Machine-learning estimates, not calculations

formula  functional  separation work [J m⁻²]
Pd₃Te₂(010) [Cmcm]/NbSe₂(0001) [P6₃/mmc]  ML-r2SCAN+rVV10  0.87